These calculated values have been blurred a little, so none is exact.

For the upper bound for the barrier height of long-range 3-D migration for Ta migration by the interstitial mechanism in BeO (P63mc, wurtzite, charge +5) (remark: r2SCAN's barrier changed by +0.32 eV from the smaller supercell to the larger, so it may not be converged in the cell's size; In r2SCAN another form that isn't compact lies up to 0.2 eV below the one that the barrier counts from), the approximate r2SCAN value is 2.60 eV.
If approximate r2SCAN+rVV10 with HSE06 band edges is used for SrV2O6 (001) grown on AlAs (110), the resulting valence band offset E_v(SrV2O6) − E_v(AlAs) is -3.81 eV.
At the approximate HSE06 level, the pairing energy (Fermi level at the conduction band minimum, positive = bound) for the H(i)-Mg(Hf) associate in ferroelectric orthorhombic HfO2 is -0.5 eV.
Q: What is the approximate r2SCAN+rVV10 work of interfacial separation for LaSe (100) on top of InP (110) (remark: this method failed a lab check: work of separation)? A: about 1.15 J m⁻².
Evaluating the conduction band offset E_c(LaOBr) − E_c(YOBr) for LaOBr on YOBr with approximate r2SCAN+rVV10 with HSE06 band edges gives -0.43 eV.
The approximate HSE06 with spin–orbit coupling functional places the conduction band offset E_c(MgS0.5Se0.4375Te0.0625) − E_c(MgS0.625Se0.375) for a MgS0.625Se0.375/MgS0.5Se0.4375Te0.0625 heterostructure, coherently strained to (001)-oriented InP at -0.1 eV.
Q: What is the approximate r2SCAN (VASP, relaxed) change in electron Schottky barrier height for Sb_Si at the a-Ni0.50Si0.50/Si contact (plane 4, site 1, 4 Si neighbours, sample 1)? A: -0.8 eV.
Going by approximate r2SCAN, the E_rel (replacing Ga, GaAs atomic layer 3, ref. main interface site) for Cd incorporated on Al or Ga sites at the Al0.25Ga0.75As/GaAs(001) heterojunction interface (1.56 x 10^14 cm^-2) should be 0.02 eV.
Property: E_m (3D); system: B migration by the interstitial mechanism in ZnSe (F-43m, zinc-blende, charge +1); approximate HSE06 value: 0.70 eV.
For BN on SnSe2, we find the approximate r2SCAN+rVV10 with HSE06 band edges conduction band offset E_c(BN) − E_c(SnSe2) to be about 3.9 eV.
What does approximate r2SCAN give for the grain boundary segregation free energy of S dissolved in Ta at 450 K? -3.6 eV.
The approximate HSE06 value of the metastable (2+/1+) double donor level below the conduction band for the H(i)-C(O) associate in m-ZrO2 is about 2.6 eV.
Turning to a Σ13(134) CSL boundary in Mo whose atomic site of large local volume is vacant, the approximate r2SCAN GB segregation energy E_seg per defect amounts to about -2.55 eV.
Within the approximate r2SCAN approximation, the GB segregation energy E_seg per defect for a Σ5(210) grain boundary in Cu, second form, with C in hole 1, in a 2-fold cell takes the value -1.38 eV.
For a system consisting of diffusion of the Zr(W)-V(W) complex in W, the approximate r2SCAN impurity-vacancy binding energy (positive for attraction) is 0.2 eV.
Applied to Al in a void of the film (site 1, with 2 Ti and 6 Si as neighbours) at a contact of amorphous Ti0.50Si0.50 on Si, wide sample 3, approximate HSE06 with spin–orbit coupling gives the change in electron Schottky barrier height as about 0.0 eV.
Based on approximate r2SCAN+rVV10, the work of interfacial separation for P63/mmc Ta2AlC(0001) on Fd-3m MgIn2S4(100) (remark: this method failed a lab check: work of separation) is estimated at 3.1 J m⁻².
